ML estimates for real and hypothetical materials.

With ML-r2SCAN with HSE06 band edges, we obtain for AlGaN2(000-1) covered by Ni2Si (remark: this method failed a lab check) an electron barrier height of 1.8 eV.
Calculations on a (116)-oriented tetragonal Ag5Cu8Ga10In5Sc12 surface (I4/mmm, No. 139) with ML-r2SCAN meta-GGA yield an E_surf of 1.4 J m⁻².
Calculations on a Tc3Ru electrode on a-ZrO2, with 7 O/nm² at the interface with ML-r2SCAN meta-GGA (remark: a learned potential made the glass; this method failed a lab check) yield an effective workfunction Φ_eff of 4.9 eV.
Calculations on melt-quenched amorphous Bi0.66P0.34 with ML-r2SCAN+rVV10 (remark: a learned potential made the glass) yield a ρ of 6.9 g/cm3.
Calculations on orthorhombic Pt3SnZn8Zr2Mg18 (Amm2, No. 38) with ML-r2SCAN meta-GGA yield a ΔH_f of -0.3 eV per atom.
Calculations on Hf(0001) deposited on BaO-ended BaSnO3(001) with ML-r2SCAN+rVV10 (remark: this method failed a lab check) yield an interfacial cleavage energy of 1.5 J m⁻².
With ML-HSE06+SOC, we obtain for the Ga0.5625Al0.4375As/Ge0.3125Si0.6875 heterojunction, coherently strained to (110)-oriented GaAs (remark: this method failed a lab check) a conduction band lineup (Si0.6875Ge0.3125 measured from Al0.4375Ga0.5625As) of -0.5 eV.
Calculations on hexagonal RbSnSb (rubidium tin antimonide) (P63mc, No. 186) with ML-DD-RSH-CAM with spin-orbit coupling yield an estimated electronic band gap of 0.7 eV.
Calculations on the 1T-TaS2/ML TiS3 junction with ML-r2SCAN+rVV10 with HSE06 band edges (remark: this method failed a lab check) yield an electron barrier height of 0.6 eV.
Calculations on CaNi5PbS2O9 (P21) with ML-r2SCAN meta-GGA (remark: without LO-TO splitting) yield a highest optical phonon frequency at Γ of 950 cm^-1.
Calculations on orthorhombic Rb2CdSnSe4 (rubidium cadmium tin selenide) (Fddd, No. 70) with ML-r2SCAN+rVV10 yield a shear elastic modulus of 8 GPa.
With ML-r2SCAN+rVV10 with HSE06 band edges, we obtain for monoclinic LaTaO4(001) covered by cubic InSb(110) a valence band lineup (InSb measured from LaTaO4) of 3.4 eV.
Calculations on amorphous Cu43Zn33In24 oxide with ML-r2SCAN+rVV10 (remark: a learned potential made the glass) yield an energy of formation of -1.5 eV per atom.
With ML-r2SCAN+rVV10, we obtain for hexagonal MoSe2(0001) on a cubic Y2O3(110) substrate (remark: this method failed a lab check) a work of separation (WoS) of 0.4 J m⁻².
Calculations on Si with an a-AlTaO4 overlayer with ML-r2SCAN with hybrid band edges (remark: a learned potential made the glass; this method failed a lab check) yield a conduction band lineup (AlTaO4 measured from Si) of 0.9 eV.
Calculations on Li replacing Ca in trigonal ordered Sr1.5Ca1.5Al2TeO9 (P321, No. 150) with ML-HSE06 hybrid DFT (remark: further charges may be stable) yield a (-/0) defect level above the top of the valence band of 0.9 eV.
With ML-HSE06+SOC, we obtain for the InSb0.25As0.75/AlAs heterojunction, coherently strained to (001)-oriented GaSb (remark: this method failed a lab check) a valence band lineup (InAs0.75Sb0.25 measured from AlAs) of 0.5 eV.
With ML-r2SCAN+rVV10 with HSE06 band edges, we obtain for Se vacancy in AgMg2GaSe4 (I-42m) (in the growth that favours it most) (remark: further charges may be stable) an energy of defect formation with the Fermi level at the gap centre of 2.7 eV.
Calculations on triclinic BaSr3Ca8O12 (barium strontium calcium oxide) (P1, No. 1) with ML-r2SCAN meta-GGA yield a high-frequency dielectric constant of 3.6.
With ML-r2SCAN meta-GGA, we obtain for orthorhombic Be3AlZnPd5 intermetallic (Fmm2, No. 42) a ΔH_f of -0.6 eV per atom.
Calculations on glassy Zn0.54In0.38Si0.08O1.27 with ML-r2SCAN+rVV10 (remark: a learned potential made the glass) yield an energy of formation of -1.8 eV per atom.
With ML-HSE06+SOC, we obtain for the In0.6875Ga0.3125As0.75P0.25/Al0.5Ga0.5As0.5Sb0.5 heterojunction, coherently strained to (001)-oriented InP (remark: this method failed a lab check) a valence band lineup (In0.6875Ga0.3125As0.75P0.25 measured from Al0.5Ga0.5As0.5Sb0.5) of -0.2 eV.
Calculations on rhombohedral Pd4Sn intermetallic (R-3m, No. 166) with ML-r2SCAN meta-GGA yield a shear elastic modulus of 41 GPa.
With ML-r2SCAN+D3, we obtain for glassy Ge0.15Si0.22Se0.63 (remark: a learned potential made the glass) a ΔE_f of -0.3 eV per atom.